Calculated results with some random noise added

Task: estimate the approximate HSE result for Ca on Zr's site next to N on O's site in monoclinic ZrO2 (P21/c) (remark: the host may rearrange around Ca_Zr–N_O(0); the host may rearrange around Ca_Zr(0)).
Answer: association energy for neutral pair from neutral constituents (isolated defects minus complex) 2.18 eV